Surrogate-model predictions

S on O's site next to Se on O's site in monoclinic ZrO2 in P21/c was studied in surrogate HSE06 (remark: shallow levels aren't counted), where its transition level ε(6+/8+) measured from the VBM equals 0.61 eV.
Within surrogate HSE06, a Si_Sc-Li_Sc pair in cubic scandium oxide in Ia-3 is found to have a complex binding energy for neutral defects (isolated defects minus complex) of 4.91 eV.
A Ta_Hf-Nb_Hf pair in polar orthorhombic hafnium oxide in Pca2₁ was studied in ML-predicted HSE06, where its complex binding energy for Nb_Hf′ + Ta_Hf′′′ ⇌ (Nb_Hf–Ta_Hf)′′′′ (isolated defects minus complex) equals 0.04 eV.
A Niᵢ-Li_Ga pair in GaN (gallium nitride) was studied in estimated HSE06, where its complex binding energy for neutral defects (isolated defects minus complex) equals 4.27 eV.
A Ti_Ge-Na_Ge pair in hexagonal germanium dioxide was studied in ML-HSE06 (remark: shallow levels aren't counted), where its transition level ε(+/2+) measured from the VBM equals 0.49 eV.
A Mg_Si-Ca_C pair in 4H-silicon carbide in P6₃mc was studied in ML-predicted HSE06 (remark: shallow levels aren't counted), where its transition level ε(−/0) measured from the VBM equals 1.79 eV.
Caᵢ migration in orthorhombic yttrium fluoride in Pnma (+2 charge state) was studied in ML-predicted HSE06, where its migration barrier equals 1.56 eV.
Seᵢ migration in hexagonal boron nitride in P6₃/mmc (+1 charge state) was studied in ML-estimated HSE06, where its migration barrier equals 0.27 eV.
A Re_Ga-C_As pair in CuAu-I ordered InGaAs₂ (compositionally ordered alloy) was studied in ML-estimated HSE06, where its complex binding energy for C_As′ + Re_Ga•• ⇌ (C_As–Re_Ga)• (isolated defects minus complex) equals 0.66 eV.
A Mnᵢ-Cᵢ pair in Si (silicon) was studied in ML-HSE06, where its complex binding energy for EF = Ev + Eg/2 (isolated defects minus complex) equals 2.13 eV.
Within ML-predicted HSE06, N migration by the vacancy mechanism in AlAs in F-43m (zinc-blende, on As's site, paired with a vacancy of As, charge +1) is found to have a migration barrier of 2.72 eV.
C on O's site next to N on O's site in hexagonal La2O3 in P-3m1 was studied in estimated HSE06, where its complex binding energy for C_O× + N_O′ ⇌ (C_O–N_O)′ (isolated defects minus complex) equals 0.95 eV.
Within ML-HSE06, a Vac_N-Te_N pair in beta-silicon nitride is found to have a complex binding energy for Te_N• + Vac_N× ⇌ (Te_N–Vac_N)• (isolated defects minus complex) of 1.36 eV.
Within ML-HSE06, a Zr_Al-Mo_Al pair in α-alumina is found to have a complex binding energy for Mo_Al× + Zr_Al• ⇌ (Mo_Al–Zr_Al)• (isolated defects minus complex) of 0.42 eV.
Crᵢ migration in ordered zinc-blende SiGe in F-43m (neutral) was studied in estimated HSE06, where its migration barrier equals 0.76 eV.
The boron–vacancy pair moving on the cobalt sublattice in fluorite-type cobalt disilicide in Fm-3m was studied in estimated r2SCAN, where its migration barrier equals 2.47 eV.
Feᵢ migration in rutile tin dioxide in P4₂/mnm (neutral) was studied in surrogate r2SCAN, where its migration barrier equals 0.33 eV.
A Cuᵢ-N_O pair in MgO (magnesium oxide) was studied in ML-estimated HSE06 (remark: shallow levels aren't counted), where its transition level ε(2+/3+) measured from the VBM equals 0.25 eV.
Within estimated HSE06, a Ta_Ga-Ga_Sb pair in GaSb (gallium antimonide) is found to have a complex binding energy for EF = Ev + Eg/2 (isolated defects minus complex) of 0.23 eV.
Within ML-r2SCAN, the sulfur–vacancy pair moving on the oxygen sublattice in bixbyite yttrium oxide in Ia-3 (neutral) is found to have a migration barrier of 2.66 eV.
A Naᵢ-Vac_Si pair in low quartz (silica) was studied in surrogate HSE06, where its complex binding energy for Vac_Si′ + Naᵢ• ⇌ (Vac_Si–Naᵢ)× (isolated defects minus complex) equals 2.47 eV.
Within surrogate HSE06, a W_Mo-B_Mo pair in molybdenite (molybdenum disulfide) in P6₃/mmc (remark: shallow levels aren't counted) is found to have a transition level ε(2−/−) measured from the VBM of 0.66 eV.
Within ML-predicted HSE06, a Sr_Ga-Ge_Ga pair in GaAs (gallium arsenide) is found to have a complex binding energy for Ge_Ga• + Sr_Ga′ ⇌ (Ge_Ga–Sr_Ga)× (isolated defects minus complex) of 0.36 eV.
Sb migration by the interstitial mechanism in SnO in P4/nmm (tetragonal, charge -1) was studied in ML-predicted r2SCAN, where its migration barrier equals 0.81 eV.